BaCaMg2Sn2 (space group R3m); ML-DFT (r2SCAN); bandwidth of hyperbolic dispersion: 0.000 eV
Cu2AlNb4Mn4Ge7 (space group P4/nmm); ML-DFT (r2SCAN); bandwidth of hyperbolic dispersion: 0.000 eV
WNb5Ta4 (space group P4/mmm); ML-DFT (r2SCAN); bandwidth of hyperbolic dispersion: 0.000 eV
Ga2Ir2Ba (space group I4/mmm); ML-DFT (r2SCAN); bandwidth of hyperbolic dispersion: 0.000 eV
CaTi4Au5 (space group P4/mmm); ML-DFT (r2SCAN); bandwidth of hyperbolic dispersion: 0.000 eV
Hg2La3As4 (space group C2/m); ML-r2SCAN+rVV10; bandwidth of hyperbolic dispersion: 0.023 eV
ZnBa2Si (space group Amm2); ML-DFT (r2SCAN); bandwidth of hyperbolic dispersion: 0.000 eV
V2In2Fe2CoSn2 (space group Imm2); ML-DFT (r2SCAN); bandwidth of hyperbolic dispersion: 0.000 eV
Ga2IrMo (space group P4mm); ML-DFT (r2SCAN); bandwidth of hyperbolic dispersion: 0.000 eV
Pt2Rb3P2 (space group Immm); ML-DFT (r2SCAN); bandwidth of hyperbolic dispersion: 0.924 eV
Zn2Au3Ca2 (space group Cmmm); ML-DFT (r2SCAN); bandwidth of hyperbolic dispersion: 0.000 eV
MnMo4Zn5 (space group P4/mmm); ML-DFT (r2SCAN); bandwidth of hyperbolic dispersion: 0.000 eV
La6NGe2 (space group P-62m); ML-DFT (r2SCAN); bandwidth of hyperbolic dispersion: 0.000 eV
Ba3IrAl3Ge2 (space group P-62m); ML-DFT (r2SCAN); bandwidth of hyperbolic dispersion: 0.000 eV
Al2Co10Y (space group Immm); ML-DFT (r2SCAN); bandwidth of hyperbolic dispersion: 0.000 eV
Ga2La3P (space group Cmmm); ML-DFT (r2SCAN); bandwidth of hyperbolic dispersion: 0.000 eV
GaCa8 (space group I4/mmm); ML-DFT (r2SCAN); bandwidth of hyperbolic dispersion: 0.000 eV
Co2NiNb (space group I4/mmm); ML-DFT (r2SCAN); bandwidth of hyperbolic dispersion: 0.000 eV
Au2AgSr (space group Pmmn); ML-DFT (r2SCAN); bandwidth of hyperbolic dispersion: 0.001 eV
Al5WHf6 (space group Cmmm); ML-DFT (r2SCAN); bandwidth of hyperbolic dispersion: 0.000 eV
CuScGe (space group P-6m2); ML-DFT (r2SCAN); bandwidth of hyperbolic dispersion: 0.000 eV
La2TiRu3P4 (space group P-4m2); ML-DFT (r2SCAN); bandwidth of hyperbolic dispersion: 0.000 eV
Ru3RhGa4 (space group Pmmm); ML-DFT (r2SCAN); bandwidth of hyperbolic dispersion: 0.000 eV
Pd15Pa10La6Ca4 (space group P4/n); ML-DFT (r2SCAN); bandwidth of hyperbolic dispersion: 0.000 eV